Learned estimates of DFT results for known or invented materials (not first-principles results).

film of Bi3W on a-Al2O3 | ML-r²SCAN (remark: a learned potential made the glass; this method failed a lab check) | effective gate work function φm,eff 4.3 eV
amorphous SiO2–Ta2O5–Y2O3–Al2O3 (78.8 mol% SiO2, 11.5 mol% Ta2O5, 7.9 mol% Y2O3, 1.8 mol% Al2O3) | an ML model of a learned potential | density ρ 3.6 g/cm3
La2O2Se (01-11)/trigonal Pr2O3 (0001) interface | ML-r2SCAN+rVV10 (remark: this method failed a lab check) | interface separation energy 1.3 J m-2
Cs2Li2NpS4 (space group P2_1/m) | ML-r²SCAN | electron band mass 10 m_e
amorphous B2O3–SiO2–Al2O3–BaO (34.3 mol% B2O3, 43.8 mol% SiO2, 11.7 mol% Al2O3, 10.2 mol% BaO) | ML-r2SCAN+rVV10 (remark: a learned potential made the glass) | energy of formation -2.8 eV per atom
BaMgF4 (010)/KTbS2 (10-14) interface | ML-r2SCAN+rVV10 (remark: this method failed a lab check) | interface separation energy 0.6 J m-2
HfCu4TeSe3 (space group I-4m2) | ML-r2SCAN+rVV10 | hole eff. mass 0.9 m_e
K2Zn3GeP4 (space group Cm) | ML-r²SCAN | predicted bandgap energy 0.0 eV
Yb (111)/BaMg2P2 (0001) interface | ML-r2SCAN+rVV10 (remark: this method failed a lab check) | interface separation energy 1.3 J m-2
Mg0.25Zn0.75Se/Ga0.625Al0.375As heterojunction grown on In0.25Al0.75As(001) | ML-HSE06 + spin-orbit coupling (remark: this method failed a lab check) | valence band offset of Zn0.75Mg0.25Se with respect to Al0.375Ga0.625As -1.0 eV
LiC (011)/BaAgSb (10-12) heterointerface | ML-r2SCAN+rVV10 with HSE06 band edges | valence band offset of LiC with respect to BaAgSb -3.9 eV
Rh (001) on top of W2C (111) | ML-r2SCAN+rVV10 (remark: this method failed a lab check) | work of interfacial separation per unit area 4.7 J m-2
amorphous In2O3–SiO2–MgO–WO3 (57.5 mol% In2O3, 23.6 mol% SiO2, 11 mol% MgO, 7.9 mol% WO3) | ML-r²SCAN (remark: a learned potential made the glass) | static relative permittivity εr 14
B15H9NO2 (space group P-1) | ML-r2SCAN+rVV10 | electron band mass 6 m_e
MgZn3S4 (space group I-42m), Al on Zn's site | ML-r2SCAN with HSE06 band edges (remark: further charges may be stable) | ε(+1/0) − Ev 3.6 eV
Cu alloyed with Re (T = 900 K) | ML-r²SCAN | free energy of solute segregation to grain boundaries -0.3 eV
Bi0.5Y0.5InO3/NaTaO3 heterojunction grown on SrTiO3(001) | an ML model of a dielectric-dependent hybrid + spin-orbit coupling (remark: this method failed a lab check) | conduction band offset of NaTaO3 with respect to Y0.5Bi0.5InO3 -0.9 eV
ScSeCl (space group P4/nmm) | ML-HSE06 | clamped-ion dielectric permittivity ε(∞) 5.7
ErNi4Zr (space group F-43m) | ML-r²SCAN | plasma frequency 3.1 eV
Ga10PdRh (space group I4_1/amd) | ML-r²SCAN | shear modulus 27 GPa
Cr3Fe3Ru2S6O6 (space group Cm) | ML-r2SCAN+U+rVV10 | electron band mass 6 m_e
HgCd2Se2S (space group Cmc2_1), In-for-Cd substitution (In(Cd)) | ML-r2SCAN+rVV10 with HSE06 band edges (remark: further charges may be stable) | ε(+1/0) − Ev 1.2 eV
amorphous SiO2/HfO2 with a mixed-oxide dipole layer (50% P, 50% U) | ML-r²SCAN (remark: a learned potential made the glass; this method failed a lab check; the HfO2 is largely crystalline) | gate threshold voltage shift -0.45 V
AgNbO3/Ag0.5K0.5NbO3 heterojunction grown on SrTiO3(001) | an ML model of a dielectric-dependent hybrid + spin-orbit coupling (remark: this method failed a lab check) | conduction band offset of K0.5Ag0.5NbO3 with respect to AgNbO3 0.0 eV